Estimated by a model fitted to DFT

formula; theory; remark; interface separation energy [J m⁻²]
I4/mmm In(001) on P-3m1 CaCd2Sb2(0001); surrogate r2SCAN+rVV10; this method failed a lab check: work of separation; 0.74